Estimated by a model fitted to DFT

Within ML-estimated HSE, a B-for-Si substitution complexed with a Hf-for-C substitution in 4H-silicon carbide is found to have an E_b for B_Si^- + Hf_C^+ → (B_Si–Hf_C)^0 (energy released on pairing) of 2.14 eV.

Within estimated HSE, a Cd-for-Al substitution complexed with a vacant Al site in α-alumina is found to have an E_b for Cd_Al^- + Va_Al^0 → (Cd_Al–Va_Al)^- (energy released on pairing) of 0.53 eV.

Within ML-estimated HSE, an As-for-O substitution complexed with a Cd-for-Hf substitution in baddeleyite-type hafnium oxide is found to have an E_b for As_O^3+ + Cd_Hf^2- → (As_O–Cd_Hf)^+ (energy released on pairing) of 2.7 eV.

Within ML-predicted HSE, Cu in an interstitial position complexed with Cu in an interstitial position in diamond cubic silicon is found to have an E_b for neutral defects (energy released on pairing) of 0.63 eV.

A C-for-Si substitution complexed with Cr in an interstitial position in quartz (silica) in P3221, #154 was studied in ML-HSE, where its E_b for neutral defects (energy released on pairing) equals 1.5 eV.

Mn on Al's site next to Si on N's site in wurtzite AlN in P63mc was studied in ML-HSE, where its E_b for neutral defects (energy released on pairing) equals 1.73 eV.